{"formula": "Pd6S", "sg": "Pnma", "case": "(110) surface", "xc": "ML-DFT (r2SCAN)", "adsorption energy of CO by r2SCAN [eV]": -2.09}
{"formula": "BiGa3S6", "sg": "P21/m", "xc": "ML-DFT (r2SCAN)", "electronic permittivity": 7.66}
{"formula": "Hf3TiIn2As2Se8", "sg": "P21/m", "xc": "ML-r²SCAN+U", "remark": "without LO-TO splitting", "top optical phonon [cm⁻¹]": 273}
{"formula": "interface of β-AlxIn1−xGaO3 (x = 0.5) with β-Al0.25In0.5Ga1.25O3 on a (001) β-Al0.5Ga1.5O3 substrate", "xc": "an ML model of a dielectric-dependent hybrid+SOC", "remark": "this method failed a lab check", "electron barrier from the first layer into the second [eV]": -0.15}
{"formula": "TiCr2–SiGe (100) interface", "xc": "ML-r²SCAN with HSE06 band edges", "remark": "this method failed a lab check", "electron barrier [eV]": 0.58}
{"formula": "sodium pertechnetate", "sg": "Cmcm", "xc": "ML-DFT (r2SCAN)", "shear modulus [GPa]": 13.3}
{"formula": "LuRh3(BO3)4", "sg": "R32", "xc": "ML-r²SCAN+U and HSE06", "electronic permittivity": 4.47}
{"formula": "KFeNpN3", "sg": "P-1", "case": "(010) surface, from the bulk band edges", "xc": "ML-hybrid DFT (HSE06)", "ionization potential [eV]": 2.54}
{"formula": "cubic LaPt2 (111)/tetragonal KInTe2 (100) junction", "xc": "ML-r²SCAN+rVV10", "remark": "this method failed a lab check", "work of separation [J/m²]": 1.47}
{"formula": "film of amorphous Sn0.6Ta0.4O2.2 on GaN", "xc": "ML-r²SCAN with hybrid band edges", "remark": "a learned potential made the glass; this method failed a lab check", "electron barrier [eV]": 0.03}
{"formula": "tetragonal MoO2 (001)/hexagonal GaN (0001)A Schottky contact", "xc": "ML-r²SCAN+rVV10 with HSE06 band edges", "remark": "this method failed a lab check", "electron barrier [eV]": 1.16}
{"formula": "InBiP", "sg": "Pnma", "xc": "ML-DFT (r2SCAN)", "mean linear thermal expansion at 300 K [ppm/K]": 11.9}
{"formula": "La2Zr6S15", "sg": "P21", "xc": "ML-hybrid DFT (HSE06)", "estimated band gap [eV]": 1.52}
{"formula": "interface of AgTaO3 with BaxCa1−xSnO3 (x = 0.5) on a (001) Ba0.5Sr0.5ZrO3 substrate", "xc": "an ML model of a dielectric-dependent hybrid+SOC", "remark": "this method failed a lab check", "hole barrier from the first layer into the second [eV]": 1.04}
{"formula": "Nb3V/amorphous ZrO2 interface", "xc": "ML-DFT (r2SCAN)", "remark": "a learned potential made the glass; this method failed a lab check", "effective work function [eV]": 3.89}
{"formula": "glassy Y0.65Hf0.35O0.96N0.47", "xc": "ML-r²SCAN+rVV10", "remark": "a learned potential made the glass", "formation energy [eV/atom]": -3.07}